Machine-learning estimates, not calculations

According to estimated r²SCAN+rVV10, Fm-3m GeTe(100) on F-43m SiC(110) has a work of separation of 1.57 J m⁻².

At the estimated r²SCAN+rVV10 level, I4/mmm La2BiO2(101) on Pnnm CaBr2(100) (remark: this method failed a lab check: work of separation) shows a work of separation of 0.64 J m⁻².

At the estimated r²SCAN+rVV10 level, I4mm BaSrTi2O6(110) [perovskite (100)] on F-43m AlP(100) shows a work of separation of 1.84 J m⁻².

At the estimated r²SCAN+rVV10 level, Fm-3m KI(100) on P4/nmm Ba2OTe(001) shows a work of separation of 0.39 J m⁻².

At the estimated r²SCAN+rVV10 level, fcc Al(110)/orthorhombic CaTiO3(010) (remark: this method failed a lab check: work of separation) shows a work of separation of 1.43 J m⁻².

At the estimated r²SCAN+rVV10 level, cubic LuMg(110)/rhombohedral LaAlO3(11-20) (remark: this method failed a lab check: work of separation) shows a work of separation of 2.54 J m⁻².

According to estimated r²SCAN+rVV10, rhombohedral B13C2(01-12)/cubic YPd3(111) has a work of separation of 3.55 J m⁻².

At the estimated r²SCAN+rVV10 level, cubic LaRh2(110)/tetragonal ZnSnP2(100) (remark: this method failed a lab check: work of separation) shows a work of separation of 2.52 J m⁻².